Approximate values from a learned model:

AuF6HfIn (space group P-42m) was studied in ML-HSE06, where its optical anisotropy Δn equals 0.123. Within ML-r2SCAN, MgTiN2 (space group I41/amd) is found to have an optical anisotropy Δn of 0.210. Within ML-HSE06, O5STi (space group Pnma) is found to have an optical anisotropy Δn of 0.151. Within ML-r²SCAN+U and HSE06, Ca2CoSbO6 (space group P21/c) is found to have an optical anisotropy Δn of 0.063. Within ML-r2SCAN, Na8O6Pt (space group R-3) is found to have an optical anisotropy Δn of 0.025. EuF4Mg (space group Cmcm) was studied in ML-HSE06, where its optical anisotropy Δn equals 0.018. CuPSZn2 (space group P42/nmc) was studied in ML-r²SCAN and r²SCAN+rVV10, where its optical anisotropy Δn equals 0.062. In4Nd2S9 (space group P-3c1) was studied in ML-r2SCAN, where its optical anisotropy Δn equals 0.027.